Compound & Space group & System & Theory & Remark & Result \\
\hline
BaLuO(BO3) & Pnma & (101) surface, from the bulk band edges & ML-r2SCAN & - & ionization potential 5.22 eV \\
CaIrZnSn(010) surface & Cmc21 & - & ML-r2SCAN & - & work function 2.53 eV \\
junction between InAs1−xPx (x = 0.6875) and AlxGa1−xAs (x = 0.875) grown on GaP0.0625Sb0.9375(001) & - & - & ML-HSE06 + SOC & this method failed a lab check & barrier height for electrons going from InAs0.3125P0.6875 to Al0.875Ga0.125As 0.50 eV \\
AlF3 (aluminum fluoride) & R-3c & substitutional Si on the Al site, optimal growth conditions for forming the defect & ML-r²SCAN with HSE06 band edges & further charges may be stable & ΔH_f (E_F = E_VBM + E_g/2) -0.09 eV \\